Estimated by a model fitted to DFT

| Crystal | Method | Remark | Ideal work of separation [J/m2] |
|---|---|---|---|
| orthorhombic Ni₃B(001) on an orthorhombic SrY₂O₄(001) substrate | ML-estimated r²SCAN+rVV10 | this method failed a lab check: work of separation | 1.94 |
| Cmcm TiSi2(021) on Pnma P2O5(100) | ML-estimated r²SCAN+rVV10 | this method failed a lab check: work of separation | 0.25 |
| hexagonal SrCuAs(0001) on an orthorhombic DyCl₃(001) substrate | ML-estimated r²SCAN+rVV10 | - | 0.73 |
| cubic TaIr₃(100) on an orthorhombic Ag₃Sn(001) substrate | ML-estimated r²SCAN+rVV10 | - | 3.2 |
| cubic Al(100) on an orthorhombic LaInO₃(110) substrate | ML-estimated r²SCAN+rVV10 | this method failed a lab check: work of separation | 1.7 |
| cubic SrHg(111) on a cubic Ni(100) substrate | ML-estimated r²SCAN+rVV10 | - | 2.45 |
| orthorhombic Sr₂Nb₂O₇(010) on a rhombohedral BaSiF₆(11-20) substrate | ML-estimated r²SCAN+rVV10 | - | 0.42 |
| Ca(111) on AlF3(11−20) (rhombohedral trifluoride structure) | ML-estimated r²SCAN+rVV10 | this method failed a lab check: a work of adhesion's change between two substrates | 0.89 |
| orthorhombic ZnSiN₂(010) on an orthorhombic CsCuO(100) substrate | ML-estimated r²SCAN+rVV10 | - | 0.91 |
| orthorhombic MoP₂(010) on a tetragonal CrO₂(110) substrate | ML-estimated r²SCAN+rVV10 | - | 1.34 |
| Fm-3m Ca(110) on I4/mmm TiAl3(001) | ML-estimated r²SCAN+rVV10 | - | 1.69 |
| cubic Pd(100) on an orthorhombic Pd₃B(010) substrate | ML-estimated r²SCAN+rVV10 | - | 2.96 |
| Pa-3 PdAs2(110) on Pnma PtGe(101) | ML-estimated r²SCAN+rVV10 | - | 1.79 |
| cubic K₂S(110) on an orthorhombic GdAlO₃(001) substrate | ML-estimated r²SCAN+rVV10 | - | 0.78 |
| Fm-3m CdF2(111) on Pa-3 MgSe2(100) | ML-estimated r²SCAN+rVV10 | - | 0.76 |
| hexagonal CoSn(10-10) on a monoclinic MoTe₂(001) substrate | ML-estimated r²SCAN+rVV10 | - | 0.94 |